Surrogate-model predictions for known or invented materials (not first-principles results):

[ML-HSE06 + spin-orbit coupling] Ga0.875Al0.125N/In0.25Al0.5625Ga0.1875N interface, pseudomorphic on Al0.625Ga0.375N(0001) (remark: this method failed a lab check): conduction-band offset (second layer minus the first layer) = -0.29 eV
[ML-HSE06 + spin-orbit coupling] Cd0.5Hg0.5S/cadmium selenide interface, pseudomorphic on ZnSe(001) (remark: this method failed a lab check): conduction-band offset (second layer minus the first layer) = 0.52 eV
[ML-HSE06 + spin-orbit coupling] In0.3125Ga0.6875As0.75Sb0.25/In0.5625Al0.4375As on GaSb(001) (remark: this method failed a lab check): conduction-band offset (second layer minus the first layer) = 0.36 eV
[ML-HSE06 + spin-orbit coupling] MgS0.5625Te0.4375/CdTe on ZnTe(001) (remark: this method failed a lab check): conduction-band offset (second layer minus the first layer) = -0.68 eV
[ML-HSE06 + spin-orbit coupling] In0.5625Ga0.4375As/Al0.8125Ga0.1875As on InP(001) (remark: this method failed a lab check): conduction-band offset (second layer minus the first layer) = 0.70 eV
[ML-HSE06 + spin-orbit coupling] In0.25Ga0.75As0.6875Sb0.3125/Al0.8125In0.1875Sb interface, pseudomorphic on InAs(001) (remark: this method failed a lab check): conduction-band offset (second layer minus the first layer) = 1.06 eV
[ML-HSE06 + spin-orbit coupling] Al0.6875In0.3125As/Al0.625In0.375As interface, pseudomorphic on GaAs(001) (remark: this method failed a lab check): conduction-band offset (second layer minus the first layer) = 0.00 eV
[ML-HSE06 + spin-orbit coupling] GaSb0.5As0.5/AlSb0.625As0.375 interface, pseudomorphic on InP(001) (remark: this method failed a lab check): conduction-band offset (second layer minus the first layer) = 0.38 eV